Task: estimate the ML-r²SCAN result for orthorhombic Cs4Ru(CN)6 in Cmm2, orthorhombic.
Answer: Frohlich constant for electrons 11

Task: estimate the ML-r²SCAN result for the (113) surface of tetragonal CoPt in P4/mmm, tetragonal.
Answer: mean in-plane tensile surface stress 2.4 N/m

Q: What does ML-r2SCAN+rVV10 give for monoclinic DyAlTe2 in Pm, monoclinic (for T = 300 K)?
A: The % of heat-carrying phonon scattering from 4ph processes is 8.

Task: estimate the ML-r²SCAN result for tetragonal TiRh6Ga in P4/mmm, tetragonal.
Answer: imaginary part of the dielectric constant at a wavelength of 633 nm 40